Estimates, from a fitted model

# ML-estimated electron effective mass [m0]; ML-estimated Debye temperature [K]; ML-estimated temperature of fusion [K]
Cu1 Ga1 O4 Sm1: 1.12, 444, 1700
Cu1 K4 Se3: 0.53, 179, 1000
As1 Rb1 Zn1: 0.090, 237, 1200
Ba2AlBiO5: 0.69, 306, 1600
Ga1 O4 Y1 Zn1: 0.354, 496, 2000